Estimates for ideal, clean interfaces

HoTl(100) (Pm-3m) grown on PbSe(100) (Fm-3m)
functional: ML-predicted r2SCAN+rVV10
remark: this method failed a lab check: work of separation
work of separation: 1.92 J/m²

BaPd(111) (Cmcm) grown on MnAl(001) (P4/mmm)
functional: ML-predicted r2SCAN+rVV10
work of separation: 1.92 J/m²

LaMg(110) (Pm-3m) grown on Pb2ZrTiO6(100) (I4mm) [perovskite (110)]
functional: ML-predicted r2SCAN+rVV10
remark: this method failed a lab check: work of separation
work of separation: 2.99 J/m²

RuSe2(100) (Pa-3) grown on SrTiO3(100) (Pm-3m)
functional: ML-predicted r2SCAN+rVV10
work of separation: 0.59 J/m²